Surrogate-model predictions

ML-predicted r2SCAN+rVV10 predicts that trigonal Mg$_3$Sb$_2$ (0001) grown on orthorhombic Ag$_3$AsS$_4$ (010) has a work of separation per unit area of 1.11 J m-2. ML-predicted r2SCAN+rVV10 predicts that hexagonal FeSn (20-21) grown on rhombohedral MgTiO$_3$ (01-12) (remark: this method failed a lab check: work of separation) has a work of separation per unit area of 1.09 J m-2. ML-predicted r2SCAN+rVV10 gives the NbB (010)/Ta (110) interface (remark: this method has passed no lab check, and failed one on pairs that react) an interface separation energy of 4.76 J m-2. ML-predicted r2SCAN+rVV10 predicts that tetragonal YB$_4$ (001) grown on monoclinic Nb$_2$Se$_3$ (10-1) has a work of separation per unit area of 1.8 J m-2. ML-predicted r2SCAN+rVV10 predicts that P63/mmc MnSb(10-11) on Fm-3m Pt(110) has a work of separation per unit area of 3.74 J m-2. ML-predicted r2SCAN+rVV10 predicts that hexagonal CoSn (10-10) grown on tetragonal AgGaSe$_2$ (101) (remark: this method failed a lab check: work of separation) has a work of separation per unit area of 1.48 J m-2. ML-predicted r2SCAN+rVV10 gives tetragonal IrO$_2$ (100) grown on cubic ZnSe$_2$ (110) (remark: this method failed a lab check: work of separation) a work of separation per unit area of 1.59 J m-2. ML-predicted r2SCAN+rVV10 predicts that orthorhombic FeP$_2$ (001) grown on monoclinic SnNb$_2$O$_6$ (001) has a work of separation per unit area of 1.38 J m-2. ML-predicted r2SCAN+rVV10 predicts that monoclinic Pd$_7$Se$_2$ (100) grown on cubic NdCd (111) has a work of separation per unit area of 3.69 J m-2. ML-predicted r2SCAN+rVV10 predicts that R-3 MgPdF6(0001) on Fm-3m Rb2S(111) has a work of separation per unit area of 1.12 J m-2. ML-predicted r2SCAN+rVV10 predicts that cubic InP (100) grown on monoclinic NdSe$_2$ (100) has a work of separation per unit area of 0.85 J m-2. ML-predicted r2SCAN+rVV10 predicts that Fm-3m Co(110) on P-3m1 Sb2Te(0001) has a work of separation per unit area of 2.09 J m-2. ML-predicted r2SCAN+rVV10 predicts that Fd-3m ZrMo2(110) on Pbcn Rh2O3(001) (remark: this method failed a lab check: work of separation) has a work of separation per unit area of 5.61 J m-2. ML-predicted r2SCAN+rVV10 gives cubic ThRh$_3$ (100) grown on TiSi$_2$ (001) (Fddd) a work of separation per unit area of 5.34 J m-2. ML-predicted r2SCAN+rVV10 predicts that cubic CsBr (100) grown on tetragonal PbClF (001) has a work of separation per unit area of 0.27 J m-2. ML-predicted r2SCAN+rVV10 predicts that orthorhombic Ag$_3$Sn (100) grown on rhombohedral Ba$_3$Nb$_2$O$_8$ (0001) (remark: this method failed a lab check: work of separation) has a work of separation per unit area of 0.49 J m-2. ML-predicted r2SCAN+rVV10 predicts that cubic BaNbO$_3$ (100) grown on tetragonal Ti$_5$Si$_4$ (001) has a work of separation per unit area of 2.79 J m-2. ML-predicted r2SCAN+rVV10 gives hexagonal YGa$_2$ (10-11) grown on orthorhombic ScGe (010) a work of separation per unit area of 1.86 J m-2. ML-predicted r2SCAN+rVV10 gives cubic InTe (111) grown on orthorhombic ZrSi$_2$ (001) a work of separation per unit area of 1.13 J m-2. ML-predicted r2SCAN+rVV10 gives CuPd(110) on OsB2(210) (ruthenium diboride structure) (remark: this method has passed no lab check, and failed one on pairs that react) an interface separation energy of 3.28 J m-2. ML-predicted r2SCAN+rVV10 gives tetragonal Ti$_3$Ge (101) grown on tetragonal Nb$_5$Ge$_3$ (101) a work of separation per unit area of 4.22 J m-2. ML-predicted r2SCAN+rVV10 gives cubic SrMg (110) grown on cubic CdS (110) (remark: this method failed a lab check: work of separation) a work of separation per unit area of 1.68 J m-2. ML-predicted r2SCAN+rVV10 gives P63/mmc PdTe(0001) on P4/nmm Ba2OTe(001) (remark: this method failed a lab check: work of separation) a work of separation per unit area of 0.88 J m-2. ML-predicted r2SCAN+rVV10 gives cubic Cu (110) grown on cubic PdAs$_2$ (110) a work of separation per unit area of 2.25 J m-2.